formula	space group	case	functional	remark	result
orthorhombic Pd$_{5}$IrTi$_{2}$	Pbam	(110) surface plane	ML-r2SCAN	-	workfunction 4.4 eV
Fm-3m NbN(100) on F-43m CdTe(110)	-	-	ML-r2SCAN+rVV10 with HSE06 band edges	this method failed a lab check	Schottky barrier height for electrons 0.2 eV
6H-SiC (0001) with an YB$_{12}$ overlayer	-	-	ML-r2SCAN	-	interfacial energy σ 1.5 J/m^2
cubic Mn$_{2}$GeO$_{4}$	Fd-3m	point defect V$_{O}^{×}$, in the oxygen-rich limit	ML-r2SCAN	-	ΔE$_{f}$ 3.9 eV